Predictions of a model fitted to DFT

1. Ti2NbV3Ru3 in P21/m: ML-DFT-r2SCAN Debye temperature 489 K
2. GaTi4 in I4/mmm: ML-DFT-r2SCAN Debye temperature 398 K
3. orthorhombic Ga₆ScY₅ in Immm: ML-DFT-r2SCAN Debye temperature 285 K
4. trigonal Bi₂SbScU₂ in P3: ML-DFT-r2SCAN Debye temperature 200 K